Estimated by a model fitted to DFT

Compound, Functional, Remark, Work of separation W_sep [J/m^2]
Ti3Se4(10-10) (P6_3/m)/Nd2O2S(0001) (P-3m1), estimated r2SCAN+rVV10, this method failed a lab check: work of separation, 1.1
Mo3Si(100) (Pm-3n)/YNi2(100) (Fd-3m), estimated r2SCAN+rVV10, -, 4.4
AuSn(10-11) (P6_3/mmc)/LaMg2(100) (Fd-3m), estimated r2SCAN+rVV10, -, 2.7
CdGeAs2(110) (I-42d)/BiInO3(100) (Pna2_1), estimated r2SCAN+rVV10, -, 1.2
Ti2GaC(10-10) (P6_3/mmc)/ScPt(110) (Pm-3m), estimated r2SCAN+rVV10, -, 1.9
Ca(111) deposited on Mo2N(101) (anti-anatase structure), estimated r2SCAN+rVV10, "this method has passed no lab check, and failed one on pairs that react", 2.8
I4/mmm TiAl3(001) on Fm-3m Co2FeAl(100), estimated r2SCAN+rVV10, -, 5.6
Bi2O2Se(103) (I4/mmm)/Ge2Sb2Te5(0001) (P-3m1), estimated r2SCAN+rVV10, -, 0.4
P213 RuSi(100) on C2/m MgV2O6(001), estimated r2SCAN+rVV10, -, 1.3
La(001) deposited on ZrN(110) (rock salt structure), estimated r2SCAN+rVV10, "this method has passed no lab check, and failed one on pairs that react", 2.9
CuInO2(01-12) (R-3m)/BAs(110) (F-43m), estimated r2SCAN+rVV10, -, 1.3
YH2(110) (Fm-3m)/HfW2(111) (Fd-3m), estimated r2SCAN+rVV10, -, 2.4
MnPd(101) (P4/mmm)/Ru(10-10) (P6_3/mmc), estimated r2SCAN+rVV10, -, 3.9
MgAu(110) (Pm-3m)/Co2B(110) (I4/mcm), estimated r2SCAN+rVV10, -, 3
Fe(110) deposited on YF3(010) (β-YF3 structure), estimated r2SCAN+rVV10, this method failed a lab check: a work of adhesion's change between two substrates, 0.6
Mo5Si3(100) (I4/mcm)/GeTe(100) (Fm-3m), estimated r2SCAN+rVV10, this method failed a lab check: work of separation, 2.7